Q: What does ML-r²SCAN+U and HSE06 give for Cs2P5O13 (I-43d)?
A: The absolute value of the hydrostatic piezoelectric modulus d_h is 0.39 pC/N.

Task: estimate the ML-HSE06 result for Mg2USnO6 (R3).
Answer: predicted lowest direct bandgap including spin-orbit interaction 2.24 eV